## O12H12ZnI2N6 (space group P-1)
ML-hybrid DFT (HSE06) results
estimated band gap: 4.6 eV

## rock-salt MgTe, Te_Mg defect
ML-r²SCAN+rVV10 with HSE06 band edges results
remark: further charges may be stable
transition level above valence band (+1/0): 0.5 eV

## a-(SiO₂)₀.₈₈₃(Y₂O₃)₀.₁₁₇
an ML model of a learned potential results
density: 2.8 g/cm³

## Co2PtGa5 (space group Cmcm)
ML-DFT (r2SCAN) results
formation energy: -0.3 eV per atom

## Sc₃Li₂AsS₄ (space group Ama2)
ML-HSE06+D3 results
estimated band gap: 0.8 eV

## CdBAsS (space group R3m)
ML-DFT (r2SCAN) results
electronic permittivity by r2SCAN: 9

## SiSe₂(110) [Ibam]/InSe(0001) [R3m]
ML-r²SCAN+rVV10 with HSE06 band edges results
valence offset (film less substrate): -0.6 eV

## Sc₂BaTe₄ (space group Pnma), La_Ba defect
ML-hybrid DFT (HSE06) results
remark: further charges may be stable
transition level above valence band (+1/0): 1.1 eV

## InSiSe₃ (space group P3̄1m), As_Se defect
ML-r²SCAN+rVV10 with HSE06 band edges results
remark: further charges may be stable
transition level above valence band (0/-1): 0.7 eV

## Al₄Ag₅Ir₉Cr₈ (space group P4/mmm)
ML-DFT (r2SCAN) results
formation energy: -0.3 eV per atom

## GaAuSr₄ (space group C2/c)
ML-DFT (PBEsol) results
resistivity at 300 K: 85 μΩ cm

## NbLuO₄ (space group I4₁/a), vanadium substitutional on Nb
ML-r²SCAN with HSE06 band edges results
remark: further charges may be stable
transition level above valence band (0/-1): 3.5 eV

## ordered Ba₀.₅Ca₁.₅Ga (space group Cmmm)
ML-DFT (r2SCAN) results
shear modulus: 15 GPa

## a-As₆Se₁₄S₈₀ (at.%)
ML-r²SCAN+rVV10 results
remark: a learned potential made the glass
formation energy: 0.1 eV/atom

## amorphous Zr51Al39Ta10 oxide
ML-r²SCAN with HSE06's shift results
remark: a learned potential made the glass; this method failed a lab check
estimated Tauc gap: 5.1 eV

## InP₁₋ₓSbₓ (x = 0.1875)/Al₀.₆₈₇₅Ga₀.₃₁₂₅As₀.₆₂₅Sb₀.₃₇₅ heterostructure, coherently strained to (001)-oriented GaSb
ML-HSE06 with spin–orbit coupling results
remark: this method failed a lab check
hole barrier from the first layer into the second: -0.2 eV